README: all listed values are machine-learned estimates of what the stated method would give and should not be cited as calculations or measurements. Some random noise has been added.

If you need the dopant segregation energy for substitutional Ga at the interface between Re and Si(111) (remark: an idealized interface), ML-predicted DFT (r2SCAN) gives about -0.88 eV.
For a system consisting of a layer of Ag(111) on a substrate of Hf-terminated HfB₂(0001) with C impurities at 6.7e14 cm⁻² sandwiched between them (remark: not checked against measurements), the ML-predicted DFT (r2SCAN) relaxed work of adhesion is about 2.1 J/m^2.
Method: ML-predicted DFT (r2SCAN); property: film-substrate work of separation (including relaxation, with the impurity remaining on the surface where it is more stable); structure: Zn(0001) on TaB(111) with an amount of C equivalent to 1/2 ML trapped beneath the film (remark: not checked against measurements); value: 1.0 J/m^2.
Note that the ML-predicted DFT (r2SCAN) best-site segregation energy (interface minus semiconductor interior) for HfSi on SiGe(110) with an interstitial Ta atom at the interface (remark: an idealized interface) is -3.6 eV.
The ML-predicted DFT (r2SCAN) best-site segregation energy (interface minus semiconductor interior) for the Se_Si substitutional defect placed at the V-on-SiGe(110) interface (remark: an idealized interface) is -2.4 eV.
Going by ML-predicted r²SCAN+rVV10, the film-substrate work of separation (including relaxation, with the impurity remaining on the surface where it is more stable) for the Al₃Sc(111)/Sn-terminated Zr₂SnC(0001) interface after the addition of 2/3 ML of N (remark: this method has passed no lab check, and failed one on pairs that react) should be about 0.7 J/m^2.
The entry for the Pd₂Ga (relaxed from COD 8102983)/Si(110) interface with the F_i defect (remark: an idealized interface) records the ML-predicted DFT (r2SCAN) minimum segregation energy (interface minus semiconductor interior, at the most favourable site) as -1.0 eV.
With the ML-predicted r²SCAN+rVV10 functional, the relaxed work of adhesion for the Sb(0001)/GaN(112̄0) interface after the addition of S at 1.8 atoms per nm² (remark: this method failed its lab check) works out to 0.7 J/m^2.
In ML-predicted r²SCAN+rVV10, the relaxed work of separation (impurity left on the energetically preferred surface) associated with an interface holding 2.1 atoms/nm² of O between Ag(111) and Mo-terminated Mo₃Si(001) (remark: this method has passed no lab check, and failed one on pairs that react) is 1.53 J/m^2.
Based on ML-predicted hybrid DFT (HSE06), the pairing energy (neutral defects, positive = bound) for the Cd<sub>Si</sub>-Sc<sub>Si</sub> complex in silicon is estimated at 1.49 eV.
Result for substitutional Si at the junction of a-PrYO₃ and Ge(001) (remark: an idealized interface; a learned potential made the glass), ML-predicted DFT (r2SCAN) level, energy of segregation (dopant at the optimal interface site minus dopant in the semiconductor): about -1.9 eV.
Estimated energy of segregation (dopant at the optimal interface site minus dopant in the semiconductor) for an interstitial Ag atom in the interfacial region of TiNi₂Ga/Ge(110) (remark: an idealized interface) (ML-predicted DFT (r2SCAN)): about -1.2 eV.
Within ML-predicted hybrid DFT (HSE06), the complex binding energy (neutral pair from neutral constituents, positive if bound) for Sc on Si's site next to vanadium on Si's site in α-quartz SiO2 (P3221) comes to about 6.05 eV.
Result for the RuAl(110)/NiGe(011) interface after the addition of F at a coverage of 0.64 ML (remark: not checked against measurements), ML-predicted DFT (r2SCAN) level, impurity-modified work of separation: 0.4 J/m^2.
The ML-predicted DFT (r2SCAN) value of the dopant segregation energy for Cl at an interstitial site at the junction of Er₃Si₅ (AlB2 type with ordered vacancies) and Ge(110) (remark: an idealized interface) is -4.99 eV.
Our ML-predicted hybrid DFT (HSE06) estimate of the binding energy (positive if they attract) (between neutral defects) for Fe on Ge's site next to interstitial Fe in diamond-cubic Ge (Fd-3m) is 1.77 eV.
